Estimates for ideal, clean interfaces

With estimated r²SCAN+rVV10, we obtain for the HoHg(111)/TiTc(100) interface an interfacial work of separation of 3.6 J m-2.